Surrogate-model predictions for possibly hypothetical materials (not first-principles results).

We ran ML-r2SCAN+U shifted to the HSE06 gap on monoclinic W2LaMoO6 [No. 14] and found that its Δn (long-wavelength limit) is 0.134.
When monoclinic CuNiAs2O7 [No. 5] is calculated with ML-r2SCAN+U shifted to the HSE06 gap, the Δn (long-wavelength limit) is 0.081.
When triclinic Cs2TlVCl6 [No. 2] is calculated with ML-r2SCAN+U+rVV10 shifted to the HSE06 gap, the Δn (long-wavelength limit) is 0.028.
We ran ML-r2SCAN+U+rVV10 shifted to the HSE06 gap on triclinic Hg6N5F19 [No. 1] and found that its Δn (long-wavelength limit) is 0.239.
When monoclinic AsNiF5 [No. 15] is calculated with ML-r2SCAN+U shifted to the HSE06 gap, the Δn (long-wavelength limit) is 0.079.
We ran ML-r2SCAN shifted to the HSE06 gap on tetragonal Ni2OF2 [No. 137] and found that its Δn (long-wavelength limit) is 0.044.
When CsNaRbCl6 [P-31c] is calculated with ML-r2SCAN+U shifted to the HSE06 gap, the Δn (long-wavelength limit) is 0.31.
We ran ML-r2SCAN+U shifted to the HSE06 gap on Mg14ZnNiO16 [Pmmm] and found that its Δn (long-wavelength limit) is 0.0141.
We ran ML-r2SCAN+rVV10 shifted to the HSE06 gap on trigonal Cs3Pu2As2P3S18 [No. 143] and found that its Δn (long-wavelength limit) is 0.079.
When triclinic C21H14ClFO2 [No. 2] is calculated with ML-r2SCAN+rVV10 shifted to the HSE06 gap, the Δn (long-wavelength limit) is 0.44.
We ran ML-r2SCAN+U shifted to the HSE06 gap on Bi2Mg8O11 [P-1] and found that its Δn (long-wavelength limit) is 0.098.
We ran ML-r2SCAN+rVV10 shifted to the HSE06 gap on Ca2SbF [I41/amd] and found that its Δn (long-wavelength limit) is 0.147.